Estimates, from a fitted model

Columns: ML-estimated E_g [electron volts]; ML-estimated volume per atom [Å³ per atom]; ML-estimated volume modulus [GPa]; ML-estimated thermal conductivity k [W/m·K]
ordered PBr₀.₂₅Cl₀.₇₅O: 4.23 23 11 2.56
tetragonal Li₂CaO₂ [#139]: 7.04 10.7 90 11.6
Pt0.06I0.94: 0.90 42 12 0.69
Cd₄Sb₂I₂.₈₅Br₀.₁₅: 1.82 34 26 0.59
KYbGeS4: 2.06 25 31 1.37
ordered MnSi₀.₅Sn₀.₅S₃: 2.05 21 38 1.40
TbKZnTe₃: 1.73 33 23 0.96
AlN₀.₉₇O₀.₀₃: 6.07 10.4 210 84
monoclinic Pt₀.₄₅Fe₂.₅₅S₄ [#12]: 0.25 15.9 80 4.04
K0.96Rb0.04LuS2: 4.04 25 49 3.46
Zn₀.₀₃Ga₀.₉₅Sb₀.₉₇S₀.₀₅: 0.72 28 57 9.4
Mg₅In₄Te₄S₇: 2.49 26 39 1.72
BiMnP₀.₁₇V₀.₈₃O₅: 1.91 13.8 60 1.58
Cu1.93Zn0.882Pt0.098Si1.03Se4 [Pmn21]: 2.07 21 74 1.70
Cr3Cu9Te6RhSe7: 0.33 22 47 1.65
AlCuBO₄: 3.40 9.1 180 8.8
Rb₂ZnSe₂: 3.39 32 22 1.03
Y₂MgS₄: 3.31 24 70 3.39
Cd4P2Cl1.8Br1.2: 2.22 25 40 0.90
Li₄GeTe₃: 1.55 24 25 1.35
Ba3Ti2Ag2S8: 1.34 23 52 0.54
SrTeP: 1.21 29 39 1.35
Ga₀.₅Fe₂B₀.₅P₃O₁₂: 3.28 11.7 74 4.29
Tl₄CdBr₆: 3.14 32 18 0.297